Machine-learning estimates, not calculations

Crystal  Space group  Case  Functional  Remark  Result
Hf0.5Zr0.5O2 in hafnia's polar orthorhombic form, with Hf and Zr in alternate (001) planes  -  Ta on Hf's site next to interstitial Cu  ML-HSE06  shallow levels aren't counted  location of ε(+3/+2) above the valence band edge 2.1 eV
monoclinic HfO2  -  Nb on Hf's site next to Ti on Hf's site  estimated HSE06  shallow levels aren't counted  +2/+1 level relative to the VBM 0.13 eV
alpha-Al2O3  -  Ge on Al's site next to Mo on Al's site  surrogate HSE06  shallow levels aren't counted  E(-3/-4) − E_VBM 7.92 eV
β-Ga<sub>2</sub>O<sub>3</sub>  C2/m  defect pair of O-site Cl and the vanadium interstitial  ML-estimated HSE06  shallow levels aren't counted  ε(4+/3+) − E<sub>v</sub> 1.65 eV
4H-SiC  P63mc  Pd substituting for C with N at an interstitial site as its nearest neighbour  ML-predicted HSE06  shallow levels aren't counted  -1/-2 charge-state transition energy above the VBM 2.87 eV
wurtzite GaN  -  S at a site normally held by N immediately neighbouring the Mn-on-Ga substitution  surrogate HSE06  shallow levels aren't counted  transition level above valence band (+2/+1) 0.26 eV
2H-AlN  -  single Ga atom replacing N directly beside a single Co interstitial  ML-predicted HSE06  shallow levels aren't counted  thermodynamic +1/0 level above the valence band 3.15 eV